Estimates, from a fitted model

For each compound: ML-estimated band-gap energy [eV]; ML-estimated atomic volume [Å³]; ML-estimated characteristic Debye temperature [kelvins]; ML-estimated bulk modulus [GPa]; ML-estimated linear coefficient of thermal expansion [10⁻⁶ K⁻¹]
Zr1.007O0.15S1.85: 1.87, 21.8, 280, 41, 12
K2NaBi0.25Sb0.75I6 (space group Fm-3m): 1.70, 42.5, 120, 13, 35
K2NdSiS5: 3.39, 25.9, 250, 28, 20
Mg2GdIn0.99Ga0.01Te5: 1.31, 30.9, 190, 34, 13
ordered CsSn0.5Ge0.5I3: 1.35, 44.2, 120, 15, 29
Tl4CuSb2Cl12: 1.74, 28.2, 150, 21, 27
Na2CaSnS4: 3.01, 23.3, 270, 31, 21
V2Zn(PO5)2: 2.14, 11.27, 550, 100, 8
Ba3Se9Br2: 1.90, 30.7, 170, 25, 21
Ba5Au2.85B0.15O9F: 2.35, 18.14, 250, 76, 14
NdSiAgO4: 3.84, 13.26, 380, 120, 9
Sb3InSn2Te8: 0.43, 31.9, 170, 33, 19
Na4BiAs0.2P0.8Cl12: 3.08, 26.4, 180, 17, 31
Y4Si2Se3O7: 2.96, 15.23, 390, 110, 10
cubic MnCr1.94Ni0.06O4 (space group Fd-3m, no. 227): 2.75, 10.72, 550, 200, 5.7
Al4S9Zn3: 3.83, 18.55, 390, 80, 10
MgSnBGaO6: 4.69, 10.01, 590, 160, 7.4
CuS4Ta0.186Zr1.674: 0.96, 20.0, 300, 90, 10
AgBr0.3I0.7: 2.45, 31.4, 100, 26, 21
cubic Ag3SCl (space group Pm-3m, no. 221): 1.21, 20.8, 150, 48, 22
SiHgPSe3S2: 2.36, 25.1, 180, 24, 15
Li3PSe4: 2.52, 22.6, 210, 27, 20
La2Sn2Te7: 0.18, 32.6, 180, 39, 15
Ba2InAsSe5: 2.01, 29.0, 200, 40, 14